| Crystal | Functional | Valence band offset (MoTe2 relative to Ge2ON2) [eV] |
|---|---|---|
| hexagonal MoTe2(0001)/orthorhombic Ge2ON2(110) interface | ML-r²SCAN+rVV10 with HSE06 band edges | 1.90 |